Surrogate-model predictions

ML-predicted r²SCAN+rVV10 predicts that a K2O(111)/Bi4Te3(10-14) stack has a work of separation of 0.35 J m⁻².
ML-predicted r²SCAN+rVV10 gives a Ti5Si3(10-10)/MnIr(112) stack a work of separation of 4.66 J m⁻².
ML-predicted r²SCAN+rVV10 predicts that a KTaO3(110)/SiSe2(010) stack has a work of separation of 0.28 J m⁻².
ML-predicted r²SCAN+rVV10 predicts that a Ti3Al(10-10)/NbPd3(112) stack has a work of separation of 4.35 J m⁻².